Learned estimates of DFT results for known or invented materials (not first-principles results).

ML-r2SCAN with spin–orbit coupling predicts that InH₂Cl (R-3m, #166) has a r2SCAN gap with the coupling of 2.76 eV. ML-r2SCAN with spin–orbit coupling gives C₈H₁₇BrF₂Se₃O₂As (P-1, #2) a r2SCAN gap with the coupling of 2.13 eV. ML-r2SCAN with spin–orbit coupling gives Pb₁₆H₁₄P₂O₃Te₂ (P-1, #2) a r2SCAN gap with the coupling of 0.97 eV. ML-r2SCAN with spin–orbit coupling gives NaI·H2O (Pmma) a r2SCAN gap with the coupling of 4.15 eV. ML-r2SCAN with spin–orbit coupling gives Sr₄AgSnAsBr₈ (C2/m, #12) a r2SCAN gap with the coupling of 1.82 eV. ML-r2SCAN with spin–orbit coupling predicts that Li₂CdGeS₄ (Pmn2₁, #31) has a r2SCAN gap with the coupling of 2.81 eV. ML-r2SCAN with spin–orbit coupling gives Rb₅Li₃Br₈ (R-3m, #166) a r2SCAN gap with the coupling of 4.85 eV. ML-r2SCAN with spin–orbit coupling predicts that (NH₄)₂WS₄ (Pnma, #62) has a r2SCAN gap with the coupling of 2.05 eV. ML-r2SCAN with spin–orbit coupling gives SrCa₂As₂ (P-3m1, #164) a r2SCAN gap with the coupling of 1.91 eV. ML-r2SCAN with spin–orbit coupling gives K4Ge(P2S6)2 (C2/c) a r2SCAN gap with the coupling of 2.51 eV. ML-r2SCAN with spin–orbit coupling gives BaCaGaGeN (P2₁/m, #11) a r2SCAN gap with the coupling of 0.17 eV. ML-r2SCAN with spin–orbit coupling gives Ca₃La₂UN₆ (C2/m, #12) a r2SCAN gap with the coupling of 1.34 eV. ML-r2SCAN with spin–orbit coupling gives K₂ZrU₃O₁₂ (R-3m, #166) a r2SCAN gap with the coupling of 1.80 eV. ML-r2SCAN with spin–orbit coupling predicts that Pb₃TeBr₈ (R-3m, #166) has a r2SCAN gap with the coupling of 1.83 eV. ML-r2SCAN with spin–orbit coupling predicts that indium oxide fluoride (InOF) (P2₁/c, #14) has a r2SCAN gap with the coupling of 2.24 eV. ML-r2SCAN with spin–orbit coupling predicts that dicesium tetramolybdate (Cs₂Mo₄O₁₃) (P-1, #2) has a r2SCAN gap with the coupling of 3.44 eV. ML-r2SCAN with spin–orbit coupling predicts that ScZrSbO₆ (P312, #149) has a r2SCAN gap with the coupling of 3.78 eV. ML-r2SCAN with spin–orbit coupling gives beta-quartz beryllium difluoride a r2SCAN gap with the coupling of 8.35 eV. ML-r2SCAN with spin–orbit coupling gives SmAsO₃ (R-3m, #166) (remark: 4f levels left out) a r2SCAN gap with the coupling of 4.27 eV. ML-r2SCAN with spin–orbit coupling predicts that Sr₂CuNS (I-4, #82) has a r2SCAN gap with the coupling of 1.03 eV. ML-r2SCAN with spin–orbit coupling gives Ag₂Zr(AsO₄)₂ (P-3, #147) a r2SCAN gap with the coupling of 2.85 eV. ML-r2SCAN with spin–orbit coupling predicts that LiGeBr₃ (R3c, #161) has a r2SCAN gap with the coupling of 3.05 eV. ML-r2SCAN with spin–orbit coupling gives AcNbO₄ (C2/c, #15) a r2SCAN gap with the coupling of 4.43 eV. ML-r2SCAN with spin–orbit coupling predicts that Se₁₀H₈B₁₄Zn (P-1, #2) has a r2SCAN gap with the coupling of 2.75 eV. ML-r2SCAN with spin–orbit coupling predicts that K₆Te₅O₁₅(AsO₄)₂ (P2₁/c, #14) has a r2SCAN gap with the coupling of 2.68 eV. ML-r2SCAN with spin–orbit coupling predicts that Ti7TcO16 (P21/m) has a r2SCAN gap with the coupling of 1.15 eV. ML-r2SCAN with spin–orbit coupling predicts that K₃La(AsO₄)₂ (P-3m1, #164) has a r2SCAN gap with the coupling of 4.79 eV. ML-r2SCAN with spin–orbit coupling predicts that HgIn₂PaBr₆ (C2, #5) has a r2SCAN gap with the coupling of 0.89 eV. ML-r2SCAN with spin–orbit coupling predicts that HoBiS₃ (R3c, #161) (remark: 4f levels left out) has a r2SCAN gap with the coupling of 1.43 eV. ML-r2SCAN with spin–orbit coupling predicts that Ba₂Ca₄Sb₆Se₁₅ (Ima2, #46) has a r2SCAN gap with the coupling of 0.67 eV. ML-r2SCAN with spin–orbit coupling predicts that Ca₂TiO₄ (P4₂/ncm, #138) has a r2SCAN gap with the coupling of 3.09 eV. ML-r2SCAN with spin–orbit coupling predicts that SrGa₄O₇ (Pmn2₁, #31) has a r2SCAN gap with the coupling of 3.42 eV.